Estimated by a model fitted to DFT

compound & space group & system & functional & result \\
\hline
ferroelectric orthorhombic HfO2 & - & H_i defect next to a single Li atom replacing Hf & ML-estimated HSE06 & charge-neutral pair binding energy 5.38 eV \\
wurtzite AlN & - & Ca on Al's site next to Cl on N's site & ML-estimated HSE06 & binding energy (positive if they attract) (Ca_Al(-1) + Cl_N(+1) → Ca_Al–Cl_N(0)) 0.95 eV \\
wurtzite BeO & - & C atom occupying an O site paired with Hf replacing a Be atom & ML-estimated HSE06 & neutral complex dissociation energy 8.68 eV \\
C & Fd-3m & first-neighbour pair formed by Sn on the C sublattice and one F atom in an interstitial position & ML-HSE06 & binding energy (Fermi level at the conduction band's bottom) 0.04 eV \\
zinc-blende GaSb & F-43m & nearest-neighbour configuration of substitutional Fe on the Ga site and Na at a site normally held by Ga & ML-predicted HSE06 & binding energy when E_F lies at the conduction band's bottom -0.42 eV \\
4H-SiC & - & Sc-on-Si substitution in the first coordination shell of substitutional Ag on the C site & ML-estimated HSE06 & binding energy (positive if they attract) (Ag_C(-1) + Sc_Si(-1) → Ag_C–Sc_Si(-2)) 0.41 eV \\
α-Al2O3 & - & Fe_Al-Mg_Al complex & surrogate HSE06 & energy lowering upon pairing, Fe_Al(+1) + Mg_Al(-1) → Fe_Al–Mg_Al(0) 0.68 eV \\
hafnon, HfSiO4 & - & substitutional cadmium on the hafnium sublattice paired with a Zn_Si substitution & estimated HSE06 & binding energy, neutral complex from neutral partners 0.82 eV \\
monoclinic ZrO2 & - & nearest-neighbor pair of Se substituting for O and Ba replacing a Zr atom & estimated HSE06 & energy lowering upon pairing, Ba_Zr(-2) + Se_O(+2) → Ba_Zr–Se_O(0) 1.74 eV \\
zinc-blende ZnSe & - & nearest-neighbour configuration of the Be_Zn substitutional defect and the In_Zn substitutional defect & ML-predicted HSE06 & complex binding energy, Be_Zn(0) + In_Zn(+1) → Be_Zn–In_Zn(+1) 0.1 eV \\
wurtzite ZnO & - & Ge_Zn substitution next to In at a Zn site & ML-predicted HSE06 & binding energy, neutral complex from neutral partners 0.07 eV \\
SiGe, ordered as zinc blende (the real alloy is random) & - & Ga on Si's site next to In on Si's site & ML-predicted HSE06 & association energy for Ga_Si(-1) + In_Si(-1) + h⁺ → Ga_Si–In_Si(-1) -0.08 eV \\